Machine-learning estimates, not calculations

## YOF (R-3m), La migration by the interstitial mechanism, rhombohedral, charge +3
surrogate r2SCAN results
migration barrier: 2.39 eV

## zincblende ZnSe, Zn-vacancy-assisted migration of Zn-site Sc, 1- charge state
estimated r2SCAN results
migration barrier: 1.46 eV

## rutile GeO₂, Ge-vacancy-assisted migration of Ge-site Mn, 4- charge state
ML-estimated HSE06 results
migration barrier: 2.83 eV

## SiC (F-43m), vanadium migration by the vacancy mechanism, 3C, on Si's site, paired with a vacancy of Si, charge -2
ML-estimated r2SCAN results
migration barrier: 3.75 eV

## monoclinic ZrO₂, O-vacancy-assisted migration of O-site C, 2+ charge state
surrogate r2SCAN results
migration barrier: 2.23 eV

## diamond-cubic C, migration of the Cd interstitial, 2+ charge state
ML-predicted r2SCAN results
migration barrier: 2.82 eV

## β-Si₃N₄, migration of the Se interstitial, 2- charge state
ML-r2SCAN results
migration barrier: 0.16 eV

## AlN (P63mc), Sb migration by the interstitial mechanism, wurtzite, charge 0
estimated r2SCAN results
migration barrier: 1.34 eV